These calculated values have been blurred a little, so none is exact.

Next is the Ge_Si–P_Si complex in beta-N₄Si₃ (P6₃/m, No. 176) (remark: Ge_Si–P_Si(-3) has rearranged away from the named sites; some electrons of Ge_Si–P_Si(-3) may be the host's own), where approximate HSE06 puts the metastable trap depth Ec − Et (3−/2−) at 0.38 eV.
System: the As_Si–v_Si complex in alpha-quartz O₂Si (remark: As_Si–v_Si(-3) may not be converged); functional: approximate HSE06; metastable trap depth Ec − Et (3−/2−): 2.49 eV.
For a v_O center in alpha-quartz GeO₂, the approximate HSE06 metastable trap depth Ec − Et (+/2+) is 2.45 eV.
This section concerns the P_Ge–P_Ge complex in α-quartz GeO₂ (P3₁21, No. 152) (remark: the host may rearrange around P_Ge–P_Ge(0)), whose metastable trap depth Ec − Et (0/+) in approximate HSE06 is 2.2 eV.
System: the Cu_Ga–Ga_As complex in AsGa (remark: Cu_Ga–Ga_As can rearrange into a lower defect); functional: approximate HSE06; metastable trap depth Ec − Et (0/+): 0.93 eV.
The metastable trap depth Ec − Et (2+/3+) obtained with approximate HSE06 for the v_O–Hᵢ complex in rutile O₂Sn (P4₂/mnm, No. 136) is 0.31 eV.
We consider Al on Hf's site next to interstitial H in HfO2 (Pca21), for which the approximate HSE06 metastable trap depth Ec − Et (−/0) is about 1.0 eV.
The approximate HSE06 result for the metastable trap depth Ec − Et (4−/3−) of a v_Si center in HfO₄Si (I4₁/amd, No. 141) (remark: v_Si(-4) may not be converged; v_Si can rearrange into a lower defect) is about 4.63 eV.
Based on approximate HSE06, the metastable trap depth Ec − Et (+/2+) for the C_O–Ti_Al complex in α-Al₂O₃ is estimated at 5.82 eV.
For a system consisting of the S_P–Hᵢ complex in InP, the approximate HSE06 metastable trap depth Ec − Et (+/2+) is 0.44 eV.
System: C on O's site next to Zr on Hf's site in monoclinic HfO2 (P21/c); functional: approximate HSE06; metastable trap depth Ec − Et (4+/5+): about 4.58 eV.
The metastable trap depth Ec − Et (+/2+) for the Hf_Si–Si_N complex in β-N₄Si₃, according to approximate HSE06, is 4.52 eV.
Property: metastable trap depth Ec − Et (3−/2−); system: a v_O center in wurtzite BeO; approximate HSE06 value: about 0.7 eV.
The metastable trap depth Ec − Et (+/2+) for Ge on Al's site next to Si on Al's site in wurtzite AlN (P63mc), according to approximate HSE06, is about 1.38 eV.
Going by approximate HSE06, the metastable trap depth Ec − Et (−/0) for the Mg_Sc–Mg_Sc complex in cubic O₃Sc₂ (Ia-3, No. 206) should be about 3.84 eV.
Approximate HSE06 predicts the metastable trap depth Ec − Et (4−/3−) for the C_O–Mg_Zr complex in monoclinic O₂Zr to be about 2.1 eV.
For the Sn_Ga–v_Ga complex in monoclinic Ga₂O₃ (remark: Sn_Ga–v_Ga(+2) can rearrange into a lower defect; the host may rearrange around Sn_Ga–v_Ga(+2); Sn_Ga–v_Ga can rearrange into a lower defect), we find the approximate HSE06 metastable trap depth Ec − Et (+/2+) to be 2.52 eV.
